Estimates for ideal, clean interfaces

At the ML-estimated r2SCAN+rVV10 level, orthorhombic Cr3C2(001) covered by orthorhombic RuB2(110) shows a work of separation of 4.67 J/m^2.